Values estimated by a neural network for known or invented materials.

crystal  space group  theory  lowest Drude plasma frequency [eV]
La8CoRh2Pd  P2  ML-DFT-r2SCAN  1.64
Zr<sub>6</sub>CoPt<sub>2</sub>  Pm  ML-DFT-r2SCAN  1.78
Ni9Sn8Ge2  P4/nmm  ML-DFT-r2SCAN  3.36
Sc<sub>3</sub>Pt<sub>7</sub>Si<sub>2</sub>  R-3m  ML-DFT-r2SCAN  2.86
Sr<sub>21</sub>Mg<sub>28</sub>SbPd<sub>7</sub>  I4/mmm  ML-DFT-r2SCAN  2.02
LaFeNi<sub>2</sub>  R-3m  ML-DFT-r2SCAN  1.90
Ti<sub>2</sub>IrTe<sub>6</sub>  C2/m  ML-r²SCAN+rVV10  0.70
CaPd<sub>4</sub>Ag<sub>8</sub>  I4/mmm  ML-DFT-r2SCAN  5.14
La<sub>2</sub>AuCu<sub>3</sub>  Pmm2  ML-DFT-r2SCAN  3.90
CsCd<sub>13</sub>In<sub>2</sub>GaCu<sub>5</sub>  Pbam  ML-DFT-r2SCAN  2.96
Sn<sub>3</sub>NiCu<sub>2</sub>Zn<sub>3</sub>  P-62m  ML-DFT-r2SCAN  5.63
NbRu<sub>2</sub>Ir  P4/mmm  ML-DFT-r2SCAN  6.90
Sr<sub>2</sub>Rh<sub>4</sub>InBi<sub>3</sub>  P-4m2  ML-DFT-r2SCAN  2.64
BiRhGeO<sub>6</sub>  P-31c  ML-DFT-r2SCAN  1.00
La<sub>2</sub>TaIr<sub>4</sub>Ge<sub>3</sub>  P-4m2  ML-DFT-r2SCAN  1.41
CrCu<sub>3</sub>Au<sub>12</sub>  P4/mmm  ML-DFT-r2SCAN  6.12
ZnIn6Co3Pt6Au2  Cmm2  ML-DFT-r2SCAN  3.19
Mg2Au17  R-3m  ML-DFT-r2SCAN  5.94
YCoSb2  P321  ML-DFT-r2SCAN  1.57
Ru<sub>4</sub>NiPt  C2/m  ML-DFT-r2SCAN  4.57
ZrZn<sub>5</sub>  Cmmm  ML-DFT-r2SCAN  4.88
MoAlBr  I4mm  ML-DFT-r2SCAN  0.72
Sc<sub>2</sub>SrPt<sub>3</sub>Si<sub>4</sub>  P2<sub>1</sub>/m  ML-DFT-r2SCAN  2.28
CoIrZn<sub>6</sub>  Pmm2  ML-DFT-r2SCAN  2.76